MgB2C2 (Ibam)
functional: ML-DFT-r2SCAN
mean κ_lat at 300 K with no phonon–isotope scattering (r2SCAN phonon BTE): 40 W m-1 K-1

Hg₃In₂S₆ (C2/m, No. 12), temp. 300 K
functional: ML-r²SCAN+rVV10
isotopically pure κph: 1.22 W m-1 K-1

BiFe₂InSe₆ (R3, No. 146), temp. 300 K
functional: ML-r²SCAN+U
isotopically pure κph: 1.29 W m-1 K-1

Ag₂FeNS₄ (Pna2₁, No. 33), temp. 300 K
functional: ML-DFT-r2SCAN
isotopically pure κph: 0.49 W m-1 K-1

Sc₂Sn₂O₇ (C2/m, No. 12)
functional: ML-DFT-r2SCAN
mean κ_lat at 300 K with no phonon–isotope scattering (r2SCAN phonon BTE): 5.7 W m-1 K-1

RbSbB₂O₆ (Cc, No. 9)
functional: ML-DFT-r2SCAN
mean κ_lat at 300 K with no phonon–isotope scattering (r2SCAN phonon BTE): 1.82 W m-1 K-1

Li₃La₃W₂O₁₂ (Ia3̄d, No. 230)
functional: ML-DFT-r2SCAN
mean κ_lat at 300 K with no phonon–isotope scattering (r2SCAN phonon BTE): 4.2 W m-1 K-1

BaZnGeS₄ (I222, No. 23)
functional: ML-r²SCAN+rVV10
mean κ_lat at 300 K with no phonon–isotope scattering (r2SCAN phonon BTE): 2.85 W m-1 K-1

ReNCl₄ (I4, No. 79), temp. 300 K
functional: ML-r²SCAN+rVV10
isotopically pure κph: 1.53 W m-1 K-1

SrHgGeSe₄ (Ama2, No. 40), temp. 300 K
functional: ML-r²SCAN+rVV10
isotopically pure κph: 0.68 W m-1 K-1

Sr₂MgMoO₆ (P1, No. 1)
functional: ML-DFT-r2SCAN
mean κ_lat at 300 K with no phonon–isotope scattering (r2SCAN phonon BTE): 2.32 W m-1 K-1

CsGdTe₂ (R3̄m, No. 166), temp. 300 K
functional: ML-r²SCAN+rVV10
isotopically pure κph: 2.31 W m-1 K-1